These notes report only estimates from a machine-learned model of what the named methods would give, not calculations or measurements. Some random noise has been added.

The surrogate HSE06 prediction for the defect-pair binding energy (all species neutral, positive for attraction) of the Mg_Si substitutional defect as a nearest neighbour of an interstitial Ru atom in silicon is about 2.43 eV.
Entry for interstitial Co with one In atom in place of a host W atom as its nearest neighbour in bulk 2H-WS2 (remark: all defects neutral): surrogate HSE06 binding energy = 0.8 eV.
In the surrogate r2SCAN description of baddeleyite-type ZrO2(001) coated with Co(0001), with 3.7e14 atoms/cm² of Cl at the boundary (remark: not checked against measurements), the work of adhesion (energy per area to part the interface into relaxed surfaces, leaving the impurity where the energy is lower) is 0.4 J/m2.
We report the surrogate r2SCAN minimum segregation energy (interface minus semiconductor interior, at the most favourable site) for an extra Sc atom between lattice sites at the interface that Si(110) forms with Mg (remark: an idealized interface) as -1.72 eV.
Within the surrogate r2SCAN approximation, the segregation energy (energy change on moving the dopant from inside the semiconductor to its most stable interface site) for one Al atom in an interstitial position at the interface of Si(001) with an overlayer of amorphous ScTaO4 (remark: an idealized interface; a learned potential made the glass) takes the value -2.31 eV.
According to surrogate HSE06, the neutral-pair binding energy for the nearest-neighbour configuration of Al on the Si sublattice and a substitutional Nb atom in silicon equals 1.0 eV.
Based on surrogate r2SCAN, the relaxed work of separation (impurity left on the energetically preferred surface) for Pb(111) on Ti-ended Ti2AlC(0001) (211 MAX structure) with 5.5e14 O atoms per square centimetre trapped beneath the film (remark: not checked against measurements) is estimated at about 0.8 J/m2.
The predicted segregation energy per atom (most stable interface position minus a position inside the semiconductor) for a single Nb interstitial at the boundary between Ge(001) and a film of amorphous Al0.8Y0.2O1.5 (remark: an idealized interface; a learned potential made the glass), using surrogate r2SCAN, is -2.7 eV.
At the surrogate r2SCAN level, the interfacial work of separation (both surfaces relaxed, impurity retained by the one that binds it more strongly) for a film of Ag(111) on Ca-ended CaTiO3(010) (orthorhombic perovskite structure) with H at an areal density of 4.3 nm^-2 at the interface (remark: not checked against measurements) is 0.57 J/m².
The value we adopt for the surrogate r2SCAN interfacial work of separation of an overlayer of Mg(0001) on B-ended aluminium diboride-type VB2(0001) with an amount of Cl equivalent to 0.42 ML at the buried interface (remark: not checked against measurements) is 2.0 J/m2.
Note on an overlayer of Ca(111) on Sc2O3(110) (bixbyite structure) with 8.1 atoms of Ti per square nanometre at the buried interface (remark: not checked against measurements): relaxed work of separation (impurity left on the energetically preferred surface) with surrogate r2SCAN is 1.6 J/m².
Surrogate HSE06 neutral-interstitial binding energy for a dopant-vacancy complex of composition SeV in Ge (Fd-3m) after capturing the Mn interstitial: about 3.7 eV.
The entry for the Au interstitial sitting between the Sn (white tin) film and the Ge(001) surface (remark: an idealized interface) records the surrogate r2SCAN best-site segregation energy (interface minus semiconductor interior) as -3.29 eV.
Turning to the Rh(001)/HfO2(100) (polar orthorhombic hafnia structure) boundary decorated with 2.0e14 N atoms per square centimetre (remark: not checked against measurements), the surrogate r2SCAN relaxed separation work amounts to 0.8 J/m².
Q: What is the surrogate r2SCAN+rVV10 relaxed work of separation (impurity left on the energetically preferred surface) for the interface between Pt3Sn(111) and thortveitite-type Y2Si2O7(110) containing 1.3e15 atoms/cm² of H (remark: this method failed a lab check: a work of adhesion's change between two substrates)? A: 1.0 J/m2.
Here the solute segregation energy (energy with the dopant at its preferred interface site less that with it in the semiconductor) for a single Te atom replacing Si at the junction of TiB2 and Si(111) (remark: an idealized interface) is given by surrogate r2SCAN as -2.2 eV.
